Rough figures, taken from calculations and perturbed at random.

The approximate HSE result for the migration barrier for 3D diffusion of copper diffusing interstitially in fluorite-type calcium fluoride (2+ charge state, unpaired electrons: 1) is about 1.6 eV.
Going by approximate r²SCAN, the vacancy formation energy for the ruthenium–vacancy pair moving on the molybdenum sublattice in bcc molybdenum should be about 2.97 eV.
Checked the approximate HSE metastable (−/2−) CTL below the CBM for a defect pair of silicon on the aluminum site and nitrogen on the oxygen site in sapphire (alumina) and got about 1.84 eV.
In approximate r²SCAN, the solute segregation energy at the strongest trapping site associated with the Rh(B) alloy at 700 K is about -1.0 eV.
Result for a defect pair of an oxygen vacancy and barium on the hafnium site in monoclinic hafnium oxide (remark: at or just beyond a band edge in HSE06), approximate HSE level, (3−/4−) CTL above the VBM: 6.21 eV.
The VBO (MoSeS relative to Mo0.75W0.25Te2) for monolayer Mo0.75W0.25Te2 stacked on monolayer MoSeS (remark: this method failed a lab check: barrier for holes), according to approximate r²SCAN+rVV10 with HSE06 band edges, is about -1.48 eV.
